# Learned estimates of DFT results for possibly hypothetical materials (not first-principles results)

Calculations on Mg7Ag2Au2 (Pmna) with ML-r²SCAN, quasi-harmonic to first order yield a mean linear thermal expansion coefficient at 300 K from r2SCAN of 17.5 ppm/K.

Calculations on potassium titanium oxide (K$_{2}$TiO$_{3}$) (Pnma, orthorhombic) with ML-r²SCAN+rVV10 yield an estimated energy band gap of 4.23 eV.

Calculations on CuS$_{2}$(110) deposited on Cu(110) with ML-r²SCAN+rVV10 (remark: this method failed a lab check) yield a work per unit area to separate the interface into two free surfaces of 2.17 J m⁻².

With ML-DFT-HSE06, we obtain for a vacancy on the I sublattice in CsSbH$_{2}$I$_{8}$ (P-1, triclinic) (remark: further charges may be stable) a (+/0) donor level above the valence band of 1.00 eV.

With ML-DFT-HSE06, we obtain for Ba$_{4}$As$_{2}$O (I4/mmm, tetragonal) an electronic part of the relative permittivity (ε$_{el}$) of 7.22.

With ML-r²SCANh, we obtain for Na$_{3}$AgGe$_{2}$O$_{6}$ (C2/m, monoclinic) a total (electronic + ionic) dielectric constant of 10.3.

Calculations on Sc15C17 (I4mm) with ML-r²SCAN+rVV10 yield a G of 97 GPa.

With ML-DFT-PBEsol, we obtain for Mg$_{5}$Ni$_{2}$Ga$_{12}$ intermetallic (Cmmm, orthorhombic) an electron-phonon resistivity at 300 K of 20.1 micro-ohm cm.